{"compound": "amorphous ZnSeS (atomic ratio Zn:Se:S = 4:18:78)", "method": "ML-r2SCAN+rVV10", "remark": "a learned potential made the glass", "per-atom formation energy [eV per atom]": 0.04}
{"compound": "amorphous Si7Te42Se51", "method": "ML-r2SCAN+rVV10", "remark": "a learned potential made the glass", "per-atom formation energy [eV per atom]": -0.01}